Provenance: each value below was estimated by a machine-learned model emulating the named method, and none was calculated or measured. Some random noise has been added.

Within ML-r2SCAN, the relaxed work of adhesion for the Hf(0001)/FeSi-type CoSi(001) stack with 5.2e14 atoms/cm² of B between the layers (remark: not checked against measurements) comes to 3.7 J/m2.
If you need the interface segregation energy for the Er5Si3/Si(111) interface with substitutional Sn (remark: an idealized interface), ML-r2SCAN gives -0.76 eV.
For the bulk-to-interface segregation energy for a single Co interstitial at the interface that Si(110) forms with SrGe (relaxed from COD 2311053) (remark: an idealized interface), the ML-r2SCAN value is -1.9 eV.
Next is TiN(001) on FeSi-type CoSi(110) with a sheet density of 1.8e14 Mg atoms per cm² trapped beneath the film (remark: not checked against measurements), where ML-r2SCAN puts the relaxed adhesion energy (work per area to split the interface, minimized over which surface keeps the impurity) at 0.7 J/m².
ML-r2SCAN+rVV10 | the interface between Sn(100) and B-type pentoxide-type Nb2O5(111) containing Zr at a coverage of 0.60 ML (remark: this method failed a lab check: a work of adhesion's change between two substrates) | relaxed adhesion energy (work per area to split the interface, minimized over which surface keeps the impurity) | 1.7 J/m2
The ML-HSE06 result for the neutral-pair binding energy (positive when the pair is more stable than its separate neutral parts) of interstitial W as a nearest neighbour of an extra Nb atom between lattice sites in SiGe (F-43m) is about 0.8 eV.
Note on the W interstitial and an extra Ag atom between lattice sites in adjacent positions in the zinc-blende BAs lattice: binding energy (drop in energy from two distant neutral defects to one neutral pair) with ML-HSE06 is about 0.56 eV.
Entry for one Be atom in place of a host Ge atom and an extra O atom between lattice sites side by side in germanium: ML-HSE06 binding energy (cost of moving the two defects far apart, all species neutral) = about 1.3 eV.
The short answer is that the ML-HSE06 pair binding energy for P occupying one Si site and an interstitial Ag atom in adjacent positions in the SiGe, ordered as zinc blende (the real alloy is random) lattice (remark: all defects neutral) is about 0.2 eV.
